Machine-learning estimates, not calculations

| Compound | Method | Remark | Work of separation [J/m²] |
|---|---|---|---|
| tetragonal TaO2(110)/B2 SmRh(110) interface | ML-estimated r²SCAN+rVV10 | - | 2.38 |
| Im-3m V(100) on R-3m RbLaS2(10-14) | ML-estimated r²SCAN+rVV10 | this method failed a lab check: work of separation | 1.16 |
| ruthenium diboride-structured OsB2(110) covered by Pd(111) | ML-estimated r²SCAN+rVV10 | this method has passed no lab check, and failed one on pairs that react | 3.91 |
| P63/m Nb3S4(10-10) on R32 Ni3Se2(11-20) | ML-estimated r²SCAN+rVV10 | - | 2.1 |
| zircon-structured YPO4(100) covered by Cr(110) | ML-estimated r²SCAN+rVV10 | this method failed a lab check: a work of adhesion's change between two substrates | 1.18 |
| hexagonal MoN(11-20)/rhombohedral Sb(0001) interface | ML-estimated r²SCAN+rVV10 | - | 1.41 |
| R-3 MgPdF6(01-12) on R-3m Ca2PI(0001) | ML-estimated r²SCAN+rVV10 | - | 0.48 |
| cubic Mo3Ge(100)/anti-K2NiF4-type Ca4P2O(001) interface | ML-estimated r²SCAN+rVV10 | this method failed a lab check: work of separation | 1.84 |
| L12 ScRh3(100)/monoclinic As2Te3(100) interface | ML-estimated r²SCAN+rVV10 | this method failed a lab check: work of separation | 3.26 |
| orthorhombic Ru5Si3(010)/orthorhombic HfSi(110) interface | ML-estimated r²SCAN+rVV10 | - | 4.52 |
| inverse perovskite Ti3InN(111)/rhombohedral Bi2Te2Se(0001) interface | ML-estimated r²SCAN+rVV10 | this method failed a lab check: work of separation | 1.57 |
| tetragonal W2B(101)/tetragonal GeO2(100) interface | ML-estimated r²SCAN+rVV10 | this method failed a lab check: work of separation | 2.53 |
| face-centered cubic Pd(110)/orthorhombic Ag2SO4(111) interface | ML-estimated r²SCAN+rVV10 | this method failed a lab check: work of separation | 1.62 |
| hexagonal YSi2(10-10)/rhombohedral KYS2(0001) interface | ML-estimated r²SCAN+rVV10 | this method failed a lab check: work of separation | 0.28 |
| monoclinic CuNbO3(110)/tetragonal ScVO4(101) interface | ML-estimated r²SCAN+rVV10 | - | 0.95 |
| D0a Cu3Al(001)/cubic YMg(100) interface | ML-estimated r²SCAN+rVV10 | - | 2.62 |
| CsCl-type HoRh(100)/SiO2(100) (I-42d) interface | ML-estimated r²SCAN+rVV10 | this method failed a lab check: work of separation | 2.91 |
| tetragonal Sn(110)/monoclinic As2S3(010) interface | ML-estimated r²SCAN+rVV10 | this method failed a lab check: work of separation | 0.35 |
| face-centered cubic Pd(110)/hexagonal Hf5Si3(0001) interface | ML-estimated r²SCAN+rVV10 | - | 5.8 |
| bixbyite Lu2O3(110)/cubic C(110) interface | ML-estimated r²SCAN+rVV10 | - | 1.45 |
| I4/mmm In(001) on I4/mmm Pt2Si(112) | ML-estimated r²SCAN+rVV10 | - | 2.4 |
| rhombohedral LiPb(11-20)/t-HfO2(001) interface | ML-estimated r²SCAN+rVV10 | this method failed a lab check: work of separation | 0.94 |
| MAX-phase V2GaC(0001)/rhombohedral CaPtF6(11-20) interface | ML-estimated r²SCAN+rVV10 | this method failed a lab check: work of separation | 5.13 |
| tetragonal Ta2Ni(110)/H-phase Ti2AlN(0001) interface | ML-estimated r²SCAN+rVV10 | - | 4.95 |